Estimates, from a fitted model

# ML-estimated volume per atom [Å³/atom]; ML-estimated thermal conductivity [W/(m K)]
CaHfSi2O7 | 12.3 3.97
Ca2Y2ZrO7 | 13.6 2.13
La3NiSi2 | 25 1.44
CaTi3Ga (Pa-3) | 20 6.2
K3SmGa3B12Se12I | 23 2.03
CsNd7S11 | 25 1.17
GaH8C16S4Cl8O8 | 15.6 2.28
Tb2Zn10Co | 16.6 25.3
Na4MgTeS6 | 23 0.86
Ag9H7FO2S | 12.9 0.73
Nb2Se3O14 | 14.2 3.59
Pb3SbF9(Li2S) | 15.8 0.61
KAl2AuO5 | 13.5 4.12
Sr1.8Cs0.2SnTe5 | 35 0.479
NaYbBr2O4 | 17.2 1.99
HoNiPO | 14.1 9.3
CaPr6Si4Br2O17 | 14.6 1.67
Ba2MnSO3 | 18.6 1.49
YSi2Au2 | 18.0 29.2
NaAg4B3O7 (C2/c) | 12.4 1.30
RbPr2Tl3Te5 | 37 0.55
Cs2Ca2Pd3F12 | 16.9 1.57
WH5N6O3F3 | 10.9 1.28
SrMgTl | 31 15.0
Ta11Ni1.95Co0.05Se8 | 19.2 2.78
BaHfZn3N4 | 14.0 2.24
Sm2Zn2CO7 (P-421m) | 12.3 1.77
AsBrF8 | 15.5 1.12
KNd3Ir2O9 | 13.5 2.21
NaBeH4NF4 | 9.6 1.71
Sb2NiF12 | 13.4 2.53
MgTlSb (Pnma) | 28 1.36